Machine-learning estimates, not calculations

crystal  space group  case  theory  remark  result
polar orthorhombic HfO2  Pca21  vacancy–Na complex (V_O–Na_i)  ML-HSE06 hybrid DFT  -  E_bind (positive = bound) for Fermi energy at the conduction band edge 1.12 eV
wurtzite AlN  P63mc  vacancy–Be complex (V_N–Be_i)  ML-estimated HSE06 hybrid DFT  shallow levels aren't counted  trap level E_t − E_v (0/+) 3.98 eV
alpha-Al2O3  R-3c  Be on Al's site next to interstitial Cu  ML-estimated HSE06 hybrid DFT  -  E_bind (positive = bound) for (Be_Al-Cu_i)[2+] from Be_Al[0] + Cu_i[2+] 1.74 eV
zinc-blende GaP  F-43m  Se–Sn complex (Se_P–Sn_Ga)  ML-predicted HSE06 hybrid DFT  shallow levels aren't counted  trap level E_t − E_v (0/2+) 1.92 eV